Compound; Method; Result
AgAlSe2(110) on tetragonal ZrO2(100), fit 2; ML-r2SCAN+rVV10 with HSE06 band edges; valence-band offset (AgAlSe2 minus ZrO2) 2.93 eV
Cu2HgSiSe4(110) on SrIn2P2(0001); ML-r2SCAN+rVV10 with HSE06 band edges; valence-band offset (Cu2HgSiSe4 minus SrIn2P2) -0.68 eV
P2/c ScNbO4(010) on Fm-3m Rb2PtCl6(100); ML-r2SCAN+rVV10 with HSE06 band edges; valence-band offset (ScNbO4 minus Rb2PtCl6) -0.64 eV
SiO2(110) [I-42d] on TeO2(110), fit 3; ML-r2SCAN+rVV10 with HSE06 band edges; valence-band offset (SiO2 minus TeO2) -2.32 eV
tetragonal GeO2(101) on Ca2Pt3O8(0001); ML-r2SCAN+rVV10 with HSE06 band edges; valence-band offset (GeO2 minus Ca2Pt3O8) -2.81 eV
Ar(100) on BaO2(001); ML-r2SCAN+rVV10 with HSE06 band edges; valence-band offset (Ar minus BaO2) -5.53 eV
CsH(110) on YN(100); ML-r2SCAN+rVV10 with HSE06 band edges; valence-band offset (CsH minus YN) -1.38 eV
CaGe2O5(010) on Rb2CaH4(001); ML-r2SCAN+rVV10 with HSE06 band edges; valence-band offset (CaGe2O5 minus Rb2CaH4) -1.85 eV
RbBr(110) on BaZrO3(110); ML-r2SCAN+rVV10 with HSE06 band edges; valence-band offset (RbBr minus BaZrO3) -0.51 eV
P63/mmc InSe(0001) on R3m GeTe(11-20); ML-r2SCAN+rVV10 with HSE06 band edges; valence-band offset (InSe minus GeTe) -0.90 eV
ThOS(001) on Mg2NF(001), fit 2; ML-r2SCAN+rVV10 with HSE06 band edges; valence-band offset (ThOS minus Mg2NF) -1.11 eV
KF(100) on SrS2(112), fit 3; ML-r2SCAN+rVV10 with HSE06 band edges; valence-band offset (KF minus SrS2) -5.33 eV
Ibam Ba2ZnSb2(110) on P21/c TaON(100); ML-r2SCAN+rVV10 with HSE06 band edges; valence-band offset (Ba2ZnSb2 minus TaON) 2.89 eV
R-3m Bi2Te2Se(0001) on Fm-3m Mg2Ge(111); ML-r2SCAN+rVV10 with HSE06 band edges; valence-band offset (Bi2Te2Se minus Mg2Ge) -1.10 eV
P63/mmc InGaO3(0001) on Cmm2 V2MoO8(100); ML-r2SCAN+rVV10 with HSE06 band edges; valence-band offset (InGaO3 minus V2MoO8) -0.74 eV
Si(100) on Pb2ZrTiO6(110) [perovskite (100)]; ML-r2SCAN+rVV10 with HSE06 band edges; valence-band offset (Si minus Pb2ZrTiO6) 2.47 eV